# Learned estimates of DFT results (not first-principles results)

Q: What does ML-r2SCAN give for Ca2TeTcO6 in P-1?
A: The estimated energy band gap is 1.03 eV.

Task: estimate the ML model of a dielectric-dependent hybrid + spin-orbit coupling result for the Ba0.5Pb0.5Zr0.5Ge0.5O3–SrSn0.5Hf0.5O3 heterointerface, (001) orientation, at the in-plane lattice constant of KTa0.75Nb0.25O3 (remark: this method failed a lab check).
Answer: conduction-band offset (SrHf0.5Sn0.5O3 minus Ba0.5Pb0.5Zr0.5Ge0.5O3) 1.50 eV

Task: estimate the ML-HSE06 + spin-orbit coupling result for the Zn0.6875Hg0.3125S–GaP0.875As0.125 heterointerface, (110) orientation, at the in-plane lattice constant of Ge (remark: this method failed a lab check).
Answer: conduction-band offset (GaAs0.125P0.875 minus Hg0.3125Zn0.6875S) 0.67 eV

Q: What does ML-r2SCAN give for the (100) facet of HgP2 in No. 33?
A: The O adsorption energy (r2SCAN) is 1.00 eV.